Compound; Symmetry; Functional; Static dielectric constant
MgTe3WO10; P1; ML-r²SCANh; 19
Zn2Cd2B6Te4S; C2/c; ML-r²SCAN and r²SCAN+rVV10; 11
sodium selenate; Fddd; ML-r²SCAN; 5.8
Zr2TiO6; P42/mnm; ML-r²SCANh; 72
Ag2ZnSiTe2S2; C2; ML-r²SCANh; 10
Cs2MgTiS4; I-4; ML-PBE0; 8
Sr3H12C4N2; P4bm; ML-r²SCAN; 8
TaGaWO6; Pmc21; ML-r²SCAN0; 31
Ho2PdO4; Cmce; ML-r²SCAN; 16
Hf2(SiN2)F6; Pcca; ML-r²SCANh; 11
Ni6Te2MoO15; P-6; ML-r²SCAN; 11
barium manganese tungstate; Fm-3m; ML-PBEsol+U; 32
Li6Si2Ge3S12; C2/c; ML-r²SCAN and r²SCAN+rVV10; 10
CuSn2O5; P-1; ML-r²SCANh; 11
Sr6HfO8; Fm-3m; ML-HSE06; 14
Fe4BRh3O12; Pnma; ML-r²SCAN+U and HSE06; 15
Al2GeO5; C2221; ML-r²SCAN+U, with HSE06's ε∞; 8
Rb2Cr2NpS6; C2/m; ML-r²SCANh; 10
AgAuF6; R-3; ML-r²SCAN; 14
K5Rb5Zr3Si2Te15; P-1; ML-r²SCAN and r²SCAN+rVV10; 10
KLi2Ni2F7; I41/acd; ML-r²SCAN+U and HSE06; 6.4
W3HfS8; P-6m2; ML-r²SCAN and r²SCAN+rVV10; 11
Ba2Cu2ThS5; C2/m; ML-r²SCAN and r²SCAN+rVV10; 14
CsPd2S3; P1; ML-r²SCAN; 11